Estimated by a model fitted to DFT

Within ML-estimated r²SCAN+rVV10, P6_3/mmc Re(0001) on top of P4_2/nmc ZrO2(101) (remark: this method failed a lab check: work of separation) is found to have a work of separation of 1.63 J m-2.
Within ML-estimated r²SCAN+rVV10, Fd-3m Bi2Ir2O7(111) on top of Pm-3n Nb3Pt(111) is found to have a work of separation of 4.02 J m-2.
Pm-3m PrHg(100) on top of P6_3/mcm Zr5Al3C(10-10) was studied in ML-estimated r²SCAN+rVV10, where its work of separation equals 2.45 J m-2.
Within ML-estimated r²SCAN+rVV10, Pb(001) bonded to Sr-terminated SrHfO3(101) (remark: this method failed a lab check: a work of adhesion's change between two substrates) is found to have a work of separation of 0.66 J m-2.
Fm-3m Rh2P(110) on top of R3m BaTiO3(11-20) was studied in ML-estimated r²SCAN+rVV10 (remark: this method failed a lab check: work of separation), where its work of separation equals 1.22 J m-2.
Im-3m W(111) on top of I4/mmm ZrAl3(001) was studied in ML-estimated r²SCAN+rVV10, where its work of separation equals 4.09 J m-2.
Within ML-estimated r²SCAN+rVV10, Pm-3m HoTl(100) on top of Fd-3m YRh2(111) is found to have a work of separation of 3.5 J m-2.
Within ML-estimated r²SCAN+rVV10, P6/mmm HfB2(10-11) on top of Fm-3m Rb2O(111) (remark: this method failed a lab check: work of separation) is found to have a work of separation of 0.51 J m-2.
Within ML-estimated r²SCAN+rVV10, Fm-3m ScN(100) on top of P4/nmm CaHBr(001) is found to have a work of separation of 0.3 J m-2.
Rh(111) bonded to Sr-terminated SrMoO3(001) was studied in ML-estimated r²SCAN+rVV10 (remark: this method has passed no lab check, and failed one on pairs that react), where its work of separation equals 1.59 J m-2.
P-3m1 Co2AlSi2(11-20) on top of Fm-3m BaTe(100) was studied in ML-estimated r²SCAN+rVV10 (remark: this method failed a lab check: work of separation), where its work of separation equals 0.89 J m-2.
Fd-3m LuRh2(111) on P63/mmc Zr2InN(0001) was studied in ML-estimated r²SCAN+rVV10, where its work of separation equals 4.83 J m-2.
Within ML-estimated r²SCAN+rVV10, Pm-3m TiIr3(100) on I4/mmm TiGa3(112) is found to have a work of separation of 4.59 J m-2.
Within ML-estimated r²SCAN+rVV10, Cmcm TaB(111) on top of Pnma Cr3C2(001) is found to have a work of separation of 4.88 J m-2.
P6_422 TaSi2(10-10) on top of I4/mmm CaO2(001) was studied in ML-estimated r²SCAN+rVV10 (remark: this method failed a lab check: work of separation), where its work of separation equals 5.05 J m-2.
Within ML-estimated r²SCAN+rVV10, Fm-3m Al(110) on top of R-3m BaTiF6(10-10) (remark: this method failed a lab check: work of separation) is found to have a work of separation of 0.48 J m-2.